# Surrogate-model predictions for known or invented materials

1. Cd3H9La in C2221, #20: ML-r2SCAN electronic permittivity by r2SCAN 5.60
2. NbMn3Ru4O12 in Im-3: ML-r2SCAN+U shear modulus 89 GPa
3. BaCNTeCl(H2O) (2L): ML-r2SCAN+rVV10 (remark: this method failed a lab check) work of separation 0.474 J/m²
4. Ga2MnRu4Sb(112) in P4/mmm, #123: ML-r2SCAN+rVV10 work function 4.68 eV
5. film of Rh(111) on B-terminated AlB2(0001): ML-r2SCAN+rVV10 (remark: this method failed a lab check) work of separation 4.64 J/m²
6. K4ZnPdS4 in Pccm, Zn migration by the vacancy mechanism, charge: 1, path: the easiest: ML-r2SCAN on a learned potential's paths migration barrier 1.44 eV
7. palladium in titanium at 450 K: ML-r2SCAN free energy of segregation to grain boundaries -0.33 eV
8. germanium carbide (GeC) in P6cc, #184: ML-r2SCAN static dielectric constant 10.6